Estimates, from a fitted model

# ML-estimated band gap [eV]; ML-estimated linear thermal expansion coefficient [×10⁻⁶ K⁻¹]
La0.98Fe0.95Ni0.05O3: 2.08 10.4
Fe2BiAs3O12: 2.21 7.2
K2Hg3S4: 2.53 23.3
Dy4O3S4 (C2/m): 2.48 10.6
KSmSnS4: 2.49 16.3
TiS0.5Se1.5: 0.22 17.2
Co2Si0.9Ti0.1O4 (Fd-3m): 3.11 9.6
AgLaSrTe3: 1.65 15.1
K2EuVCl3O3 (Pbca): 2.20 18.9
Cs2AgBiBr2.88I3.12: 2.05 26.1
K3CaAs5O15: 4.66 14.6
FeCoCl3O10: 2.92 22.9
Al0.2Ga0.8Sb: 0.93 6.3
AsH8N4Cl: 4.90 27.6
TlTaP2S6: 1.81 18.7
Sr3Ge0.02Sb1.98: 1.14 18.1
K2GeO4: 4.36 22.1
KCoS2: 1.15 18.3
K0.49Cu0.51In5S8 (Fd-3m): 1.77 13.6
Cs2NaYbBr6: 3.22 29.7
Cd0.63Ca0.37O (Fm-3m): 3.15 14.0
CaCoB2O5: 3.66 11.2
CuSbIO2: 1.84 15.0
Zn0.26Hg0.74Te: 0.21 5.7
NdCaO3: 4.65 11.5
Mg0.8Hg0.2Se: 2.18 4.8
K2Zn3P4O14: 5.93 17.6
Na7PS2O12: 5.95 22.9
AlAs0.94P0.06: 2.16 4.4
Tl2AlGaTe4: 1.13 15.8
SrGeN2: 3.36 8.5
Ba5Zn3Ge2Sb3F15: 1.84 17.6